Machine-learning estimates, not calculations

monoclinic HfO2 (space group P21/c), In occupying one Hf site directly beside one P atom in place of a host Hf atom
functional: ML-HSE06
pair binding energy at total charge -2: 0.05 eV

ZnSe, Fe on interstitial sites with charge +3, zinc-blende
functional: ML-r2SCAN
kinetic barrier to long-range diffusion: 0.74 eV

wurtzite GaN, Mn interstitial paired with the Ge_Ga substitutional defect at nearest-neighbour distance
functional: ML-predicted HSE06
remark: shallow levels aren't counted
ε(+2/+1) referenced to the valence band edge: 1.8 eV

bixbyite In2O3, complex of a hydrogen atom at an interstitial site and a hydrogen interstitial
functional: ML-estimated HSE06
binding energy for E_F pinned at the host's own trapped hole's level: -0.28 eV

zinc-blende InP (space group F-43m), Ge_In substitution next to the indium vacancy
functional: estimated HSE06
equilibrium binding energy at mid-gap: 0.72 eV

β-Si3N4, one Na atom in an interstitial position immediately neighbouring Se occupying one N site
functional: ML-HSE06
remark: shallow levels aren't counted
thermodynamic 0/-2 level above the valence band: 5.46 eV

4H-SiC (space group P63mc), extra H atom between lattice sites with an extra Be atom between lattice sites as its nearest neighbour
functional: ML-predicted HSE06
remark: shallow levels aren't counted
(+3/+1) level measured from the valence band maximum: 0.3 eV

diamond cubic Si (space group Fd-3m), nearest-neighbor pair of P replacing a Si atom and Ga in place of one Si atom
functional: ML-HSE06
neutral complex dissociation energy: 1.93 eV

β-Ga2O3 (space group C2/m), vacancy on the Ga site beside a Nb_Ga substitution
functional: estimated HSE06
binding energy (positive if they attract) (Nb_Ga(+2) + v_Ga(0) → Nb_Ga–v_Ga(+2)): 0.82 eV

3C-GaP, La_Ga-V_P complex
functional: surrogate HSE06
pair binding energy for a Fermi level at the valence band's top: 1.06 eV

diamond, B occupying one C site paired with Au on the C sublattice at nearest-neighbour distance
functional: ML-HSE06
association energy for Au_C(-2) + B_C(-1) → Au_C–B_C(-3): -1.64 eV

Y2O3 (space group Ia-3), interstitial Ge atoms, q = +2, bixbyite
functional: ML-predicted r2SCAN
hopping barrier for long-range diffusion: 1.45 eV